Properties predicted by machine learning for real and hypothetical materials (not calculations).

Ca2LaAgS4 [Pmna] by ML-HSE06 → optical index n 2.32
Zn3Al2S6 [R3] by ML-HSEsol, of the electrons alone, at long wavelengths → optical index n 2.18
CaCdGe2P4 [I-4] by ML-r2SCANh, of the electrons alone, at long wavelengths → optical index n 3.03
Sc3O4 [Pbcm] by ML-r2SCAN+U and HSE06 → optical index n 2.47
Ag2Ti3O7 [P2_1/m] by ML-r²SCAN → optical index n 2.37
Al2(SF3)2(SF4) [C2/c] by ML-r2SCANh, of the electrons alone, at long wavelengths → optical index n 1.546
K3LaV2S8 [P-3m1] by ML-HSE06 → optical index n 2.14
GaIn(PO4)2 [P-1] by ML-r²SCAN → optical index n 1.75
Sr3MoO6 [C2/m] by ML-r²SCAN → optical index n 2.05
Ag3PS4 [I-42m] by ML-HSE06 → optical index n 2.43
SnCrF5 [C2/m] by ML-HSE06 → optical index n 1.71
Ba2SrTeO6 [Cc] by ML-HSE06 → optical index n 1.86
CrMoO6 [R-3] by ML-r2SCAN+U, of the electrons alone, at long wavelengths → optical index n 2.57
Ba2MoAs4S8O2 [C2/m] by ML-r²SCAN → optical index n 2.53
ferric arsenate [Cmcm] by ML-HSE06 → optical index n 1.99
ZnHf(BO3)2 [P2/m] by ML-r²SCAN → optical index n 1.90